Values estimated by a neural network for real and hypothetical materials:

Mg0.375Zn0.625O/In0.25Al0.75N on Al0.1875Ga0.8125N(0001)
functional: ML-HSE06 + SOC
remark: this method failed a lab check
conduction band step from Mg<sub>0.375</sub>Zn<sub>0.625</sub>O to In<sub>0.25</sub>Al<sub>0.75</sub>N: -0.11 eV

Zn<sub>2</sub>SbN<sub>3</sub> (Cmc2<sub>1</sub>), Sb on the N site
functional: ML-DD-RSH-CAM
remark: further charges may be stable
(+1/0) CTL above the VBM: 1.20 eV